Rough figures, taken from calculations and perturbed at random.

For P for Si in plane 5 (site 1, with 4 Si as neighbours) at a contact of amorphous Ti0.50Si0.50 on Si, sample 17, the change in electron Schottky barrier height expected from approximate r2SCAN (VASP, unrelaxed) is about -1.02 eV.
The entry for a defect pair of an arsenic monovacancy and an interstitial hydrogen atom (V_As–H_i) in zinc-blende boron arsenide (remark: v_As–H_i can rearrange into a lower defect; v_As(+1) can rearrange into a lower defect) records the approximate HSE06 hybrid DFT binding energy E_b (positive means attraction) for E_F at the VBM as 3.2 eV.
Question: For KNbO3(100) on top of SrBi2Ta2O9(100), what is the valence band step from SrBi2Ta2O9 to KNbO3 in approximate r2SCAN+rVV10 with HSE06 band edges? Answer: 0.9 eV.
The approximate r2SCAN meta-GGA functional places the metastable (4−/3−) transition level above the valence band for Ca on Zr's site next to Ge on Zr's site in monoclinic ZrO2 (P21/c) at about 3.27 eV.
With approximate HSE06 hybrid DFT, the binding energy E_b (positive means attraction) for neutral pair from neutral constituents for a defect pair of fluorine incorporated on the oxygen sublattice and phosphorus incorporated on the germanium sublattice (F_O–P_Ge) in alpha-quartz germanium oxide (remark: F_O–P_Ge(0) has rearranged away from the named sites) is about 2.26 eV.
As for a film of Ni3Si on Si(111), with segregated Zn (remark: this method failed its lab check), the Schottky barrier Φ_n with approximate r2SCAN with HSE06 band edges comes out at 0.14 eV.
As for a defect pair of carbon incorporated on the oxygen sublattice and tantalum incorporated on the hafnium sublattice (C_O–Ta_Hf) in hafnium dioxide (#29), the lowest obtained energy ΔE_min at 4.0 Å defect spacing and charge -1, measured from the closest-pair configuration with approximate r2SCAN meta-GGA comes out at about 0.72 eV.
Estimated metastable (2−/−) double acceptor level above the valence band for a defect pair of nitrogen incorporated on the oxygen sublattice and an interstitial copper atom (N_O–Cu_i) in α-aluminium oxide (remark: the host may rearrange around N_O–Cu_i(-2)) (approximate HSE06 hybrid DFT): about 7.5 eV.
In the case of the LaAl0.75Sc0.25O3/SrHf0.25Ge0.75O3 heterojunction, strained to LaAl0.75Sc0.25O3 (001), the valence band step from SrHf0.25Ge0.75O3 to LaAl0.75Sc0.25O3 from approximate dielectric-dependent hybrid + spin-orbit coupling is -0.13 eV.
Approximate HSE06 hybrid DFT puts the E(solute at interface) − E(solute in bulk Si0.5Ge0.5) for Ga in place of Ge or Si at the interface of Si0.5Ge0.5 on Si(110) (1.19×10¹⁴ per cm²) (remark: the alloy is an ordered stand-in) at 0.07 eV.
Applied to a defect pair of fluorine incorporated on the oxygen sublattice and phosphorus incorporated on the silicon sublattice (F_O–P_Si) in hafnon (hafnium orthosilicate), approximate HSE06 hybrid DFT gives the binding energy E_b (positive means attraction) for neutral pair from neutral constituents as 4.38 eV.
For the Schottky barrier Φ_p for Nb(111) on an In4Sn3O12(001) substrate (remark: this method failed a lab check: a barrier's change between two metals on one substrate), the approximate r2SCAN+rVV10 with HSE06 band edges value is 3.6 eV.
